Surrogate-model predictions

Formula; Method; Interface separation energy [J/m^2]
Na2HgO2(001) [I4/mmm]/Sr2ZnN2(001) [I4/mmm] junction; surrogate r2SCAN+rVV10; 0.63
copper disulfide (100) [Pa-3]/cobalt(100) [Fm-3m] junction; surrogate r2SCAN+rVV10; 2.53